Formula; Symmetry; Method; Permittivity at 633 nm (ε1)
orthorhombic Ti6TaZn5; Immm; ML-r2SCAN meta-GGA; 2
cubic LaPtGa; P2_13; ML-r2SCAN meta-GGA; 0